Machine-learning estimates, not calculations

| Compound | Method | Remark | Result |
|---|---|---|---|
| Fd-3m Ge(100) on I4/mmm K2HgO2(001) | ML-predicted r2SCAN+rVV10 | - | work per unit area to separate the interface into two free surfaces 0.71 J/m2 |
| rhombohedral antimony(0001) on cubic PdCu3(100) | ML-predicted r2SCAN+rVV10 | - | work per unit area to separate the interface into two free surfaces 1.66 J/m2 |
| I-4 Zr3Te(100) on P4/mmm TaRu(101) | ML-predicted r2SCAN+rVV10 | - | work per unit area to separate the interface into two free surfaces 3.15 J/m2 |
| Imma BaAg2(112) on R-3m PdCoO2(01-12) | ML-predicted r2SCAN+rVV10 | - | work per unit area to separate the interface into two free surfaces 1.88 J/m2 |
| hexagonal NbAu2(11-20) on hexagonal molybdenum diselenide (0001) | ML-predicted r2SCAN+rVV10 | this method failed a lab check: work of separation | work per unit area to separate the interface into two free surfaces 1.17 J/m2 |
| cubic rubidium selenide (110) on tetragonal hafnium silicate (101) | ML-predicted r2SCAN+rVV10 | - | work per unit area to separate the interface into two free surfaces 1.13 J/m2 |
| tetragonal VNi3(101) on orthorhombic Sr2PdO3(001) | ML-predicted r2SCAN+rVV10 | this method failed a lab check: work of separation | work per unit area to separate the interface into two free surfaces 2.83 J/m2 |
| tungsten(100) (Im-3m) on cubic molybdenum(110) | ML-predicted r2SCAN+rVV10 | - | work per unit area to separate the interface into two free surfaces 5.99 J/m2 |
| monoclinic tantalum triselenide (001) on hexagonal beryllium(0001) | ML-predicted r2SCAN+rVV10 | - | work per unit area to separate the interface into two free surfaces 0.52 J/m2 |
| P4/mmm TiAl(101) on Imm2 Cu2GeTe3(121) | ML-predicted r2SCAN+rVV10 | - | work per unit area to separate the interface into two free surfaces 1.99 J/m2 |
| cubic holmium arsenide (100) on rhombohedral CuRhO2(11-20) | ML-predicted r2SCAN+rVV10 | this method failed a lab check: work of separation | work per unit area to separate the interface into two free surfaces 2.14 J/m2 |
| cubic MgAu(110) on tetragonal gold(I) iodide (001) | ML-predicted r2SCAN+rVV10 | this method failed a lab check: work of separation | work per unit area to separate the interface into two free surfaces 0.39 J/m2 |
| Pm-3m ScPd3(100) on Im-3m Na(110) | ML-predicted r2SCAN+rVV10 | - | work per unit area to separate the interface into two free surfaces 1.7 J/m2 |
| Co(0001) on Mo2N(001) (anti-anatase structure) | ML-predicted r2SCAN+rVV10 | this method has passed no lab check, and failed one on pairs that react | reversible work per unit area to separate the interface into two free surfaces 3.66 J/m2 |
| cubic gold(100) on trigonal CaMg2Bi2(0001) | ML-predicted r2SCAN+rVV10 | this method failed a lab check: work of separation | work per unit area to separate the interface into two free surfaces 1.63 J/m2 |
| orthorhombic germanium difluoride (011) on trigonal CaZn2P2(10-11) | ML-predicted r2SCAN+rVV10 | - | work per unit area to separate the interface into two free surfaces 0.49 J/m2 |